| crystal | symmetry | method | ε″(633 nm) |
|---|---|---|---|
| Se1 Ta1 Te1 | P2₁/m | ML-r2SCAN+rVV10 | 6.9 |
| Ga1 Pt4 Y2 Zn3 | P-4m2 | ML-DFT (r2SCAN) | 13.5 |
| As12 La1 Pd4 | Im-3 | ML-DFT (r2SCAN) | 21.1 |
| Cu3 Ni3 Zn2 | Pmmm | ML-DFT (r2SCAN) | 18.8 |
| Co4 Cr4 Ir3 La2 Sn1 | I4/mmm | ML-DFT (r2SCAN) | 24.7 |
| La4ZnGe | Pmmn | ML-DFT (r2SCAN) | 22.5 |
| Cu2 Pd3 Sn3 Zr1 | P4₂/mnm | ML-DFT (r2SCAN) | 22.3 |
| Cu9 Ge2 Mg1 | R-3m | ML-DFT (r2SCAN) | 16.9 |
| Ca5 Hf1 V4 | P4/mmm | ML-DFT (r2SCAN) | 13.7 |
| Ba4PdZn3 | Pmm2 | ML-DFT (r2SCAN) | 9.9 |
| Ge1 In1 Rh2 | P4/mmm | ML-DFT (r2SCAN) | 17.0 |
| S4 Sb5 Si1 | I4/m | ML-DFT (r2SCAN) | 20.6 |
| Pd14CuAl | Amm2 | ML-DFT (r2SCAN) | 18.9 |
| Ba1 Pt1 Sr1 V1 | R3m | ML-r2SCAN+rVV10 | 11.7 |
| Ag1 Ba1 F6 | R-3m | ML-r2SCAN+U | 0.5 |
| Zr5AlSn3 | P63/mcm | ML-DFT (r2SCAN) | 19.8 |
| Cd2 In3 Li6 Pd6 Y4 | P4/mmm | ML-r2SCAN+rVV10 | 10.6 |
| Ag6 Ca1 Y1 | P-3 | ML-DFT (r2SCAN) | 11.7 |
| Ca8 Cr1 Fe1 In4 Mg2 | P3m1 | ML-DFT (r2SCAN) | 14.0 |
| Zn3Si2PdW6 | Cccm | ML-DFT (r2SCAN) | 26.7 |
| Rh3 Ru4 | R-3m | ML-DFT (r2SCAN) | 43.8 |
| Ga1 Sb3 Zr5 | P6₃/mcm | ML-DFT (r2SCAN) | 20.3 |
| Sr3In2Si3 | Cmcm | ML-DFT (r2SCAN) | 17.0 |
| Co1 Eu1 Ga3 | I4mm | ML-DFT (r2SCAN) | 17.3 |
| C6 Ga2 Mn7 Ni1 | Pbam | ML-DFT (r2SCAN) | 21.7 |
| Cu1 Fe1 Rh6 | P4/mmm | ML-DFT (r2SCAN) | 31.7 |
| Au3 Li1 Ti4 | P4/mmm | ML-DFT (r2SCAN) | 17.9 |
| La4PSe3 | Cmmm | ML-r2SCAN+rVV10 | 1.7 |
| Hf15Sc5Ni8Ir3Ru | Pbam | ML-DFT (r2SCAN) | 19.4 |
| Nb2 Y2 Zr3 | R3m | ML-DFT (r2SCAN) | 21.8 |
| Au1 In6 Mo1 Rb2 Zn15 | P-3m1 | ML-r2SCAN+rVV10 | 28.7 |
| Ag3 Al4 Au1 Ba2 | P-4m2 | ML-DFT (r2SCAN) | 15.3 |